Estimates, from a fitted model

# ML-estimated elastic modulus [GPa]; ML-estimated bulk modulus [GPa]; ML-estimated volume per atom [Å³]; ML-estimated melting temperature [kelvins]
ZnH4C4O8: 35, 23.0, 10.22, 507
CNb0.95V0.05: 480, 300, 11.03, 3513
As3ClO10Sr3: 80, 73, 15.40, 1465
Co2Cr: 310, 209, 11.12, 1622
CsEu2O4: 90, 80, 17.72, 1834
Sc1.12Tm0.88Si2O7: 200, 161, 11.98, 2060
Na8O19Pr6W2: 100, 80, 14.37, 1529
RuSn: 180, 143, 18.12, 1770
Mg0.91Ca0.09O: 270, 155, 9.76, 2517
Al7B3: 140, 110, 12.91, 1168
Y2Ta3N7: 350, 233, 11.72, 2423
HfZrTaTiCrC5: 430, 250, 11.18, 2918
F-43m BeLiNi2Sb2: 120, 101, 15.51, 1245
Pt0.7Rh0.3: 230, 271, 14.66, 1914
Pr5Cu2C5: 100, 91, 18.51, 1631
Hf0.41Zr0.59B2: 532, 243, 10.02, 3502